Output of a DFT surrogate for materials that may not exist (not calculations).

According to ML-r²SCAN with HSE06 band edges, MoP on InAlP2(001) (remark: this method failed a lab check) has an electron barrier of 1.10 eV. According to ML-r²SCAN with HSE06 band edges, Ta₂C deposited on Si (100), with Be segregated at the interface (remark: this method failed a lab check) has an electron barrier of 0.34 eV. At the ML-r²SCAN with HSE06 band edges level, TiNi₃ deposited on AlGaN₂ (0001̄) (remark: this method failed a lab check) shows an electron barrier of 1.99 eV. At the ML-r²SCAN with HSE06 band edges level, Ta₂C deposited on Si (111) (remark: this method failed a lab check) shows an electron barrier of 0.39 eV. At the ML-r²SCAN with HSE06 band edges level, ZrGe deposited on AlN (101̄0) (remark: this method failed a lab check) shows an electron barrier of 2.35 eV. According to ML-r²SCAN with HSE06 band edges, Fe₅Si₃ deposited on InGaAs₂ (110) (remark: this method failed a lab check) has an electron barrier of -0.20 eV. According to ML-r²SCAN with HSE06 band edges, ZrRu₂ deposited on Si (111) (remark: this method failed a lab check) has an electron barrier of 0.42 eV. According to ML-r²SCAN with HSE06 band edges, VTi₂ deposited on SiGe (100) (remark: this method failed a lab check) has an electron barrier of 0.53 eV. At the ML-r²SCAN with HSE06 band edges level, Pt₂Ga₃ deposited on ZnS (110) (remark: this method failed a lab check) shows an electron barrier of 1.58 eV. At the ML-r²SCAN with HSE06 band edges level, YZn3 on c-BN(001) (remark: this method failed a lab check) shows an electron barrier of 3.28 eV. According to ML-r²SCAN with HSE06 band edges, Ni₂In deposited on AlSb (110) (remark: this method failed a lab check) has an electron barrier of 0.93 eV. According to ML-r²SCAN with HSE06 band edges, Ti3Au on GaP(001) (remark: this method failed a lab check) has an electron barrier of 1.06 eV.